Output of a DFT surrogate for materials that may not exist (not simulated directly).

* Pd2IrCu in F-43m: ML-DFT (r2SCAN) imaginary part of the interband dielectric function at 0.5 eV 137